# Neural-network predictions for possibly hypothetical materials (not calculations)

According to ML-r²SCAN, ZrCuZnGe2 (I-4m2) has a solar-weighted absorptance of an optically thick sample of 42.9 %.
At the ML-r²SCAN level, ScZn3NiOsPd3 (P-4m2) shows a solar-weighted absorptance of an optically thick sample of 39.6 %.
At the ML-r²SCAN level, Sc4Ir3Al (Pm) shows a solar-weighted absorptance of an optically thick sample of 43.8 %.
At the ML-r²SCAN level, Mg4Mn7Al4HgN4 (Amm2) shows a solar-weighted absorptance of an optically thick sample of 46.9 %.
According to ML-r²SCAN, TaMoN3 (Cmcm) has a solar-weighted absorptance of an optically thick sample of 58.2 %.
At the ML-r²SCAN level, Ba2PdLa4Ge3 (P-4m2) shows a solar-weighted absorptance of an optically thick sample of 51.3 %.
According to ML-r²SCAN, Dy2YHoIr3 (R3m) has a solar-weighted absorptance of an optically thick sample of 42.3 %.
At the ML-r²SCAN level, MgCo3Cu4Ni2Rh (I4/mmm) shows a solar-weighted absorptance of an optically thick sample of 32.0 %.
At the ML-r²SCAN level, Sr2Pd3Zn4Sn (P-4m2) shows a solar-weighted absorptance of an optically thick sample of 32.7 %.
At the ML-r²SCAN level, Rh4PdPt3 (C2/m) shows a solar-weighted absorptance of an optically thick sample of 17.4 %.
According to ML-r²SCAN, Rh2AlSi (Fm-3m) has a solar-weighted absorptance of an optically thick sample of 47.0 %.
At the ML-r²SCAN level, Pd4Ni5Ge (P2/m) shows a solar-weighted absorptance of an optically thick sample of 30.6 %.
According to ML-r²SCAN, Sr2PdGe3 (Fmmm) has a solar-weighted absorptance of an optically thick sample of 55.7 %.
According to ML-r²SCAN, Hf6ZnAl (P4/mmm) has a solar-weighted absorptance of an optically thick sample of 37.4 %.
At the ML-r²SCAN+rVV10 level, Y3PtGe (P2_1/m) shows a solar-weighted absorptance of an optically thick sample of 49.3 %.
At the ML-r²SCAN level, Sb5GaAl (Imma) shows a solar-weighted absorptance of an optically thick sample of 40.6 %.